| Crystal | Symmetry | Functional | Net moment [μB/atom] |
|---|---|---|---|
| CsY2AuTe2Se2 | P3m1, trigonal | ML-r2SCAN+rVV10 | 0.000 |
| RaMn2Ga4Ag2S10 | P21/m | ML-r2SCAN+rVV10 | 0.000 |